Estimates from a network trained on simulations for materials that may not exist:

With ML-r2SCAN, against HSE06's band edges, we obtain for P at the S position (P<sub>S</sub>) in DyAgS<sub>2</sub> [R-3m, no. 166] (remark: 4f levels left out) a depth of the deepest CTL from the closest band edge of 1.0 eV.